dinickel silicide deposited on gallium phosphide (001) by ML-r2SCAN => interface energy 1.38 J/m²
scandium arsenide deposited on zinc telluride (110) by ML-r2SCAN => interface energy 0.46 J/m²
niobium carbide deposited on zinc telluride (110) by ML-r2SCAN => interface energy 1.03 J/m²
IrGe deposited on aluminum antimonide (001) by ML-r2SCAN => interface energy 0.37 J/m²
dinickel silicide deposited on 4H-SiC(000-1) by ML-r2SCAN => interface energy 1.90 J/m²
Nb4N5 deposited on gallium arsenide (110) by ML-r2SCAN => interface energy 1.71 J/m²
ZrNi deposited on silicon(111) by ML-r2SCAN => interface energy -0.52 J/m²
MoIr3 on CdSe(000-1) by ML-r2SCAN => interface energy 1.56 J/m²
Au5Sn on BAs(001) by ML-r2SCAN => interface energy 0.33 J/m²
Ti3Ga on InGaAs2(001) by ML-r2SCAN => interface energy 0.01 J/m²
rhodium deposited on 4H-SiC(000-1) by ML-r2SCAN => interface energy -0.51 J/m²
VNi2Ga deposited on N-terminated diamond(001) by ML-r2SCAN => interface energy 2.85 J/m²